Predictions of a model fitted to DFT for materials that may not exist (not simulated directly):

Crystal	Space group	Functional	Product of electrical resistivity ρ and carrier mean free path λ [×10⁻¹⁶ Ω m²]
FeCo₂N₃	P6̄, no. 174	ML-DFT (r2SCAN)	19.6
Zr7Zn16GaRhAu7	P-1	ML-DFT (r2SCAN)	26.8
SrLaTa₃Mn₃₆Bi₂Pt₁₀	Imm2, no. 44	ML-DFT (r2SCAN)	37.8
NbV₂₇S₄₈	C2/m, no. 12	ML-DFT (r2SCAN)	109